Approximate values from a learned model for materials that may not exist (not calculations):

Within ML-r2SCAN with HSE06 band edges, Sc3In on ZnO(0001) (remark: this method failed a lab check) is found to have an n-type Schottky barrier of -0.18 eV.

Within ML-r2SCAN with HSE06 band edges, Lu5Si3/6H-SiC (000-1) (remark: this method failed a lab check) is found to have an n-type Schottky barrier of 1.06 eV.

Ir2Si/Ge (100) was studied in ML-r2SCAN with HSE06 band edges (remark: this method failed a lab check), where its n-type Schottky barrier equals 0.65 eV.

Within ML-r2SCAN with HSE06 band edges, VNi2Ga on Si(001), with segregated Ge (remark: this method failed a lab check) is found to have an n-type Schottky barrier of 0.45 eV.

ScPt/c-BN (110) was studied in ML-r2SCAN with HSE06 band edges (remark: this method failed a lab check), where its n-type Schottky barrier equals 2.93 eV.

FeB4/InP (100) was studied in ML-r2SCAN with HSE06 band edges (remark: this method failed a lab check), where its n-type Schottky barrier equals 0.30 eV.

IrSi/Ga2AsP (110) was studied in ML-r2SCAN with HSE06 band edges (remark: this method failed a lab check), where its n-type Schottky barrier equals 1.14 eV.

Within ML-r2SCAN with HSE06 band edges, YAs/SiGe (100) (remark: this method failed a lab check) is found to have an n-type Schottky barrier of 0.46 eV.